Machine-learning estimates, not calculations

{"compound": "monoclinic HfO2", "system": "complex of F substituting for O and an extra, interstitial Li atom", "method": "ML-HSE06", "binding energy associated with F_O(+1) + Li_i(-1) → F_O–Li_i(0) [eV]": 0.62}
{"compound": "4H-SiC", "system": "Pd on Si's site next to interstitial Na", "method": "ML-estimated HSE06", "binding energy (positive if they attract) (Fermi level at the conduction band's bottom) [eV]": 1.37}
{"compound": "wurtzite GaN", "system": "interstitial Co atom in the first coordination shell of the Ca_Ga substitutional defect", "method": "estimated HSE06", "pair binding energy at total charge +1 [eV]": 1.39}
{"compound": "C", "space_group": "Fd-3m", "system": "O on the C sublattice and the Bi_C substitutional defect side by side", "method": "ML-predicted HSE06", "remark": "shallow levels aren't counted", "0/-1 ionization level above the VBM [eV]": 3.47}
{"compound": "rutile GeO2", "system": "1NN complex of the Si-on-Ge substitution with In at a site normally held by Ge", "method": "ML-HSE06", "remark": "shallow levels aren't counted", "thermodynamic 0/-1 level above the valence band [eV]": 0.44}
{"compound": "corundum (Al2O3)", "system": "nearest-neighbor pair of a Fe_Al substitution and a Fe_Al substitution", "method": "ML-predicted HSE06", "pair binding energy (Fe_Al(-2) + Fe_Al(-2) → Fe_Al–Fe_Al(-4)) [eV]": -0.81}
{"compound": "wurtzite BeO", "space_group": "P63mc", "system": "nearest-neighbor pair of a K atom at an interstitial site and a Fe atom occupying a Be site", "method": "ML-predicted HSE06", "remark": "shallow levels aren't counted", "+2/+1 transition level relative to the CBM (downward) [eV]": 6.95}